Machine-learning estimates for possibly hypothetical materials.

ML-DFT (r2SCAN) run on Tb₄Y₆O₁₅ (Ia-3, no. 206), neutral v_O, O-rich growth conditions (remark: 4f moments left out) finished: ΔM_tot = 0.00 μ_B
ML-DFT (r2SCAN) run on Al5Se6 (C2/m), neutral Al vacancy, Al-rich finished: ΔM_tot = 0.01 μ_B